Machine-learning estimates, not calculations

compound	functional	remark	work of separation [J/m²]
Nb6C5 (110) on Co2FeAl (111)	surrogate r2SCAN+rVV10	-	4.45
IrO2 (110) on BaAgP (0001)	surrogate r2SCAN+rVV10	this method failed a lab check: work of separation	1.51
Ca (110) on LiZnN (110)	surrogate r2SCAN+rVV10	this method failed a lab check: work of separation	1.47
Ti2O (0001) on HfSi (110)	surrogate r2SCAN+rVV10	-	3.48